compound; symmetry; functional; result
ordered Cs0.5Na0.5TlTe; P-3m1; ML-r²SCAN + SOC; k-linear conduction-band spin-splitting coefficient 0.0000 eV Å
Ba3LaZn6Au8; P-3m1; ML-DFT (r2SCAN); v_F,rms 5.19 ×10⁵ m/s
Er5Si2Bi2; Cmce; ML-r²SCAN+rVV10; ε_2^inter(1 eV) 17.3
YSc2Pt; Pnma; ML-DFT (r2SCAN); shear-wave speed c_s 1.97 km/s